Learned estimates of DFT results (not first-principles results).

ML-r2SCAN with HSE06 band edges run on MgIr₂ deposited on InP(110) (remark: this method failed a lab check) finished: electron barrier = 0.2 eV
ML-r2SCAN with HSE06 band edges run on Ti2Pd3 on AlN(0001) (remark: this method failed a lab check) finished: electron barrier = 2.9 eV
ML-r2SCAN with HSE06 band edges run on WB₂ deposited on GaN(101̄0) (remark: this method failed a lab check) finished: electron barrier = 0.6 eV
ML-r2SCAN with HSE06 band edges run on RuSb deposited on 6H-SiC(0001) (remark: this method failed a lab check) finished: electron barrier = 0.8 eV
ML-r2SCAN with HSE06 band edges run on ZrCr₂ deposited on AlN(0001̄) (remark: this method failed a lab check) finished: electron barrier = 1.7 eV
ML-r2SCAN with HSE06 band edges run on YAu on Si(110) (remark: this method failed a lab check) finished: electron barrier = 0.4 eV
ML-r2SCAN with HSE06 band edges run on TiN deposited on 3C-SiC(001) (remark: this method failed a lab check) finished: electron barrier = 0.3 eV
ML-r2SCAN with HSE06 band edges run on Ti₂AlC deposited on CdSe(101̄0) (remark: this method failed a lab check) finished: electron barrier = -0.2 eV
ML-r2SCAN with HSE06 band edges run on Au₂Pb deposited on β-Ga₂O₃(001) (remark: this method failed a lab check) finished: electron barrier = 1.0 eV
ML-r2SCAN with HSE06 band edges run on TaPt₃ deposited on GaSb(001) (remark: this method failed a lab check) finished: electron barrier = 0.4 eV
ML-r2SCAN with HSE06 band edges run on V₃Ir deposited on AlN(0001) (remark: this method failed a lab check) finished: electron barrier = 2.6 eV
ML-r2SCAN with HSE06 band edges run on TiPt₈ deposited on AlGaSb₂(110) (remark: this method failed a lab check) finished: electron barrier = 0.5 eV